Properties predicted by machine learning for possibly hypothetical materials

Formula, Space group, Theory, Theoretical density [g/cc]
tetragonal Pd2GaIn3, P-4m2, ML-DFT (r2SCAN), 8.49
triclinic ZnMn2(PO4)2F2, P-1, ML-r2SCAN+U, 3.88
AcCrUS6, Pm, ML-r2SCAN+U, 5.61
tetragonal Ta6Pr5O2, I-4, ML-DFT (r2SCAN), 10.4